ML estimates

Y2O3 (C2/m, monoclinic), O_i | ML-HSE06 (remark: further charges may be stable) | transition level above valence band (+1/0): 0.53 eV
Pd2LiSn (P63/mmc, hexagonal) | ML-r²SCAN | estimated band gap: 0.00 eV
Re (10-10)/1L-WSi2N4 junction | ML-r2SCAN+rVV10 | unrelaxed work of separation: 0.52 J/m²
Zr5Sc2TiSb3 (P42/mmc), (001) surface | ML-r²SCAN | surface energy: 1.29 J/m2
TiNbF6 (I4/mmm) | ML-r2SCAN+U | shear modulus: 32.4 GPa
crystalline IrNi on amorphous ZrO2 | ML-r²SCAN (remark: a learned potential made the glass; this method failed a lab check) | effective work function: 4.80 eV
BaCu4O5 (Pmma, orthorhombic) | ML-r2SCAN+rVV10 (remark: without LO-TO splitting) | highest zone-center phonon frequency: 627 cm-1
Mg3CTe (321) (Pm-3m, cubic), from the bulk band edges | ML-HSE06 | ionization energy: 4.48 eV
amorphous Hf73Zn27 oxide | ML-r2SCAN+rVV10 (remark: a learned potential made the glass) | formation energy: -3.29 eV/atom
Sr0.5Ca0.5TiO3/BaTiO3, coherently strained to (001)-oriented KTaO3 | an ML model of a dielectric-dependent hybrid + SOC (remark: this method failed a lab check) | hole barrier from the first layer into the second: -0.08 eV
YGa7N8 (Pm, monoclinic) | ML-HSE06 | electronic permittivity: 5.38
CuBeInTe3 (I-42d) | ML-r²SCAN | estimated band gap: 1.11 eV
Hf3Ta3N (Fd-3m) | ML-r²SCAN | shear modulus: 64 GPa
SrZnZr2O6 (Imm2, orthorhombic) | ML-r²SCAN | electronic permittivity: 4.36
CoAl (110) bonded to TiO2 (100) (rutile type) | ML-r2SCAN+rVV10 with HSE06 band edges | electron barrier: 0.34 eV
Ni(001) on NaCl(001) (rock salt structure) | ML-r2SCAN+rVV10 with HSE06 band edges | electron barrier: 2.39 eV